## Ti3N3Cl [P4/mmm]
ML-r2SCAN results
volume: 12.2 Å^3/atom